# Values estimated by a neural network for possibly hypothetical materials

compound  space group  method  remark  result
Ia-3 Lu2O3(100)/Pna21 ZnSiN2(010)  -  ML-r2SCAN+rVV10  this method failed a lab check  interfacial work of separation 1.74 J/m2
ordered MnW0.5Mo2.5S4  P1, triclinic  ML-r2SCAN+rVV10  -  G 40.6 GPa